Estimated by a model fitted to DFT

Q: What does surrogate r²SCAN+rVV10 give for hexagonal MoS2 (0001) deposited on orthorhombic LaLuO3 (100)?
A: The work per unit area to separate the interface into two free surfaces is 0.5 J/m².

Task: estimate the surrogate r²SCAN+rVV10 result for I41md NbP(101) on Fm-3m Li2S(111) (remark: this method failed a lab check: work of separation).
Answer: work per unit area to separate the interface into two free surfaces 0.5 J/m²

Q: What does surrogate r²SCAN+rVV10 give for orthorhombic Pd3S (001) deposited on tetragonal MoO2 (100)?
A: The work per unit area to separate the interface into two free surfaces is 1.1 J/m².

Q: What does surrogate r²SCAN+rVV10 give for rhombohedral PdCoO2 (0001) deposited on trigonal Sb2Te (0001)?
A: The work per unit area to separate the interface into two free surfaces is 2.6 J/m².

Task: estimate the surrogate r²SCAN+rVV10 result for rhombohedral Bi2Se3 (0001) deposited on monoclinic Ta2O5 (100).
Answer: work per unit area to separate the interface into two free surfaces 0.3 J/m²

Q: What does surrogate r²SCAN+rVV10 give for orthorhombic CaCl2 (110) deposited on cubic Sr3BiN (110)?
A: The work per unit area to separate the interface into two free surfaces is 0.4 J/m².

Q: What does surrogate r²SCAN+rVV10 give for orthorhombic Ga (001) deposited on cubic LaRh2 (100)?
A: The work per unit area to separate the interface into two free surfaces is 3.2 J/m².

Q: What does surrogate r²SCAN+rVV10 give for cubic HfN (100) deposited on hexagonal YSi2 (10-10)?
A: The work per unit area to separate the interface into two free surfaces is 1.8 J/m².

Q: What does surrogate r²SCAN+rVV10 give for cubic Th (111) deposited on rhombohedral KPrS2 (10-14) (remark: this method failed a lab check: work of separation)?
A: The work per unit area to separate the interface into two free surfaces is 0.9 J/m².

Q: What does surrogate r²SCAN+rVV10 give for cubic Ge (110) deposited on trigonal BaMg2Bi2 (10-11)?
A: The work per unit area to separate the interface into two free surfaces is 0.8 J/m².

Q: What does surrogate r²SCAN+rVV10 give for cubic Co2MnAl (100) deposited on cubic GaP (100) (remark: this method failed a lab check: work of separation)?
A: The work per unit area to separate the interface into two free surfaces is 3.1 J/m².

Task: estimate the surrogate r²SCAN+rVV10 result for hexagonal BaAgSb (0001) deposited on rhombohedral CaSnO3 (0001).
Answer: work per unit area to separate the interface into two free surfaces 1 J/m²

Q: What does surrogate r²SCAN+rVV10 give for P63/mcm Zr5Ge3(10-10) on Pnma PrScO3(001) (remark: this method failed a lab check: work of separation)?
A: The work per unit area to separate the interface into two free surfaces is 2.4 J/m².

Task: estimate the surrogate r²SCAN+rVV10 result for tetragonal Sn (110) deposited on trigonal AlPO4 (0001) (remark: this method failed a lab check: work of separation).
Answer: work per unit area to separate the interface into two free surfaces 0.9 J/m²

Q: What does surrogate r²SCAN+rVV10 give for hexagonal Hf2S (0001) deposited on tetragonal YSi2 (001)?
A: The work per unit area to separate the interface into two free surfaces is 3.8 J/m².

Q: What does surrogate r²SCAN+rVV10 give for orthorhombic TaB (001) deposited on trigonal BaMg2Sb2 (0001) (remark: this method failed a lab check: work of separation)?
A: The work per unit area to separate the interface into two free surfaces is 2.2 J/m².

Q: What does surrogate r²SCAN+rVV10 give for cubic CoSi2 (110) deposited on monoclinic BiVO4 (010) (remark: this method failed a lab check: work of separation)?
A: The work per unit area to separate the interface into two free surfaces is 1.2 J/m².

Task: estimate the surrogate r²SCAN+rVV10 result for orthorhombic Zn2SnO4 (001) [spinel (100)] deposited on cubic YN (100).
Answer: work per unit area to separate the interface into two free surfaces 1.6 J/m²

Q: What does surrogate r²SCAN+rVV10 give for P63/mmc Re(10-10) on I41/amd TiO2(112) (remark: this method failed a lab check: work of separation)?
A: The work per unit area to separate the interface into two free surfaces is 1.6 J/m².

Task: estimate the surrogate r²SCAN+rVV10 result for F-43m InP(110) on I-42m Cu2CdGeTe4(110).
Answer: work per unit area to separate the interface into two free surfaces 0.8 J/m²

Q: What does surrogate r²SCAN+rVV10 give for cubic Cs (110) deposited on cubic Ge (111) (remark: this method failed a lab check: work of separation)?
A: The work per unit area to separate the interface into two free surfaces is 1 J/m².

Q: What does surrogate r²SCAN+rVV10 give for orthorhombic NiGe (101) deposited on cubic ScRh3 (110)?
A: The work per unit area to separate the interface into two free surfaces is 3.9 J/m².

Q: What does surrogate r²SCAN+rVV10 give for a TiN (001) coating on C40-structured TaSi2 (11−21) (remark: this method has passed no lab check, and failed one on pairs that react)?
A: The reversible work per unit area to separate the interface into two free surfaces is 2.4 J/m².

Task: estimate the surrogate r²SCAN+rVV10 result for C2/m CuAl(10-1) on Fm-3m Na2Se(111) (remark: this method failed a lab check: work of separation).
Answer: work per unit area to separate the interface into two free surfaces 0.8 J/m²

Q: What does surrogate r²SCAN+rVV10 give for tetragonal AlInAs2 (112) [zincblende (110)] deposited on cubic CdS (110)?
A: The work per unit area to separate the interface into two free surfaces is 1.4 J/m².

Q: What does surrogate r²SCAN+rVV10 give for monoclinic NbTe2 (10-1) deposited on cubic Nb3Al2C (100)?
A: The work per unit area to separate the interface into two free surfaces is 1.7 J/m².

Q: What does surrogate r²SCAN+rVV10 give for tetragonal CaMoO4 (112) deposited on rhombohedral TlSbTe2 (0001)?
A: The work per unit area to separate the interface into two free surfaces is 0.3 J/m².

Task: estimate the surrogate r²SCAN+rVV10 result for orthorhombic CaZrO3 (001) deposited on cubic Bi12GeO20 (110).
Answer: work per unit area to separate the interface into two free surfaces 1 J/m²

Task: estimate the surrogate r²SCAN+rVV10 result for orthorhombic Ta5B6 (111) deposited on orthorhombic Ga (111).
Answer: work per unit area to separate the interface into two free surfaces 2.9 J/m²

Q: What does surrogate r²SCAN+rVV10 give for Im-3m Nb(110) on P42/mnm MgF2(100) (remark: this method failed a lab check: work of separation)?
A: The work per unit area to separate the interface into two free surfaces is 0.6 J/m².

Q: What does surrogate r²SCAN+rVV10 give for P63/mmc Ti3Al(0001) on P63/mmc WS2(0001) (remark: this method failed a lab check: work of separation)?
A: The work per unit area to separate the interface into two free surfaces is 1.4 J/m².

Q: What does surrogate r²SCAN+rVV10 give for cubic Pd (100) deposited on orthorhombic CuSe2 (001)?
A: The work per unit area to separate the interface into two free surfaces is 2.6 J/m².